Surrogate-model predictions

ML-estimated HSE06 predicts that a complex of silver on the zirconium site and an extra, interstitial fluorine atom in monoclinic ZrO2 (P21/c) (remark: shallow levels aren't counted) has a ε(-1/-2) referenced to the valence band edge of 1.43 eV.
surrogate HSE06 gives N at an interstitial site with a single Cl atom replacing As as its nearest neighbour in zinc-blende GaAs (remark: shallow levels aren't counted) a ε(+1/-1) above the valence band maximum of 1.3 eV.
surrogate HSE06 predicts that Ag on Hf's site next to P on Hf's site in HfO2 (Pca21) (remark: shallow levels aren't counted) has a -2/-4 charge-state transition energy above the VBM of 4.69 eV.
ML-HSE06 predicts that interstitial Cu next to interstitial H in α-Al2O3 (remark: shallow levels aren't counted) has a transition level above valence band (+4/+3) of 0.38 eV.
ML-estimated HSE06 gives the 1NN complex of one Mg atom in place of a host C atom with Mn occupying one C site in diamond (remark: shallow levels aren't counted) a E(0/-1) − E_VBM of 2.96 eV.
ML-HSE06 gives a complex of substitutional potassium on the molybdenum sublattice and lithium replacing a molybdenum atom in 2H-MoS2 (P63/mmc) (remark: shallow levels aren't counted) a 0/-1 level relative to the VBM of 0.38 eV.
estimated HSE06 gives a single B atom replacing Ga as a nearest neighbour of an extra C atom between lattice sites in wurtzite GaN (P63mc) (remark: shallow levels aren't counted) a transition level above valence band (+2/+1) of 1.5 eV.
ML-estimated HSE06 gives a nearest-neighbor pair of an extra, interstitial fluorine atom and aluminum in place of one cerium atom in ceria (CeO2) (remark: shallow levels aren't counted) a 0/-2 charge-state transition energy above the VBM of 1.49 eV.
ML-HSE06 gives the Sb_Al-H_i complex in wurtzite AlN (P63mc) (remark: shallow levels aren't counted) a 0/-1 charge-state transition energy above the VBM of 4.32 eV.
surrogate HSE06 gives substitutional Al on the Si site and a single Cd atom replacing Si on neighbouring sites in α-quartz SiO2 (remark: shallow levels aren't counted) a (+1/0) level measured from the valence band maximum of 0.58 eV.
ML-predicted HSE06 gives the first-neighbour pair formed by interstitial F and Ag substituting for Si in silicon (remark: shallow levels aren't counted) an energy of the +1/0 transition above the valence band top of 0.44 eV.
estimated HSE06 predicts that the vanadium interstitial neighboring Nb substituting for Sn in tetragonal rutile tin dioxide (remark: shallow levels aren't counted) has a (+1/0) level relative to the valence band maximum of 2.78 eV.
ML-estimated HSE06 gives a N_Se substitution paired with a zirconium atom occupying a tungsten site in 2H-WSe2 (P63/mmc) (remark: shallow levels aren't counted) a (-2/-3) level measured from the valence band maximum of 1.27 eV.
surrogate HSE06 gives the Ge_La-P_O complex in hexagonal La2O3 (remark: shallow levels aren't counted) a -2/-4 level relative to the VBM of 4.69 eV.
ML-estimated HSE06 gives the Si_O substitutional defect as a nearest neighbour of Zn on the Y sublattice in cubic Y2O3 (remark: shallow levels aren't counted) a -2/-3 level relative to the VBM of 4.36 eV.
ML-HSE06 gives Ca on the B site next to Si on the B site in bulk hexagonal BN (remark: shallow levels aren't counted) a transition level above valence band (0/-1) of 4.17 eV.
ML-estimated HSE06 gives a single La atom replacing Ti as a nearest neighbour of an interstitial O atom in rutile TiO2 (P42/mnm) (remark: shallow levels aren't counted) a +2/+1 level relative to the VBM of 0.43 eV.
ML-estimated HSE06 predicts that Sc on Ge's site next to interstitial H in quartz-type GeO2 (remark: shallow levels aren't counted) has a ε(+1/0) − E_V of 1 eV.
ML-HSE06 predicts that H at an interstitial site adjacent to H at an interstitial site in MgO (Fm-3m) (remark: shallow levels aren't counted) has a transition level above valence band (+2/0) of 3.77 eV.
estimated HSE06 predicts that a nearest-neighbor pair of Be in place of one Sc atom and an Al atom occupying a Sc site in bixbyite Sc2O3 (remark: shallow levels aren't counted) has a ε(+2/+1) referenced to the valence band edge of 0.56 eV.
ML-estimated HSE06 predicts that the Cu_Zn-I_O complex in wurtzite ZnO (remark: shallow levels aren't counted) has a ε(+2/+1) referenced to the valence band edge of 0.25 eV.
ML-predicted HSE06 predicts that a complex of Te replacing a Ge atom and a Cu interstitial in diamond-cubic Ge (Fd-3m) (remark: shallow levels aren't counted) has an energy of the +3/+1 transition above the valence band top of 0.46 eV.
ML-estimated HSE06 gives the C-on-O substitution with C occupying one Ga site as its nearest neighbour in beta-Ga2O3 (C2/m) (remark: shallow levels aren't counted) a +1/0 thermodynamic level (from VBM) of 3.19 eV.
ML-estimated HSE06 predicts that In at a site normally held by Zr next to Ag on the Zr sublattice in HfZrO4 (Pc) (an ordered alloy) (remark: shallow levels aren't counted) has a location of ε(-2/-3) above the valence band edge of 1.82 eV.
ML-HSE06 gives N at a site normally held by Ge with the Be_i defect as its nearest neighbour in zinc-blende SiGe (an ordered alloy) (remark: shallow levels aren't counted) a +1/0 level, VBM-referenced of 0.67 eV.
estimated HSE06 gives Li on Si's site next to P on N's site in orthorhombic Si2N2O (remark: shallow levels aren't counted) a ε(+2/+1) above the valence band maximum of 1.33 eV.
estimated HSE06 gives the P_Si-Co_i pair in 4H-SiC (remark: shallow levels aren't counted) a transition level above valence band (+1/0) of 2.42 eV.
ML-HSE06 predicts that Fe replacing a Ga atom paired with an extra, interstitial N atom in zinc-blende GaP (remark: shallow levels aren't counted) has a 0/-1 ionization level above the VBM of 1.13 eV.
surrogate HSE06 predicts that the nearest-neighbour configuration of one As atom in place of a host Cu atom and Li at an interstitial site in cuprite Cu2O (remark: shallow levels aren't counted) has a transition level for +1/0 relative to the VBM of 1.64 eV.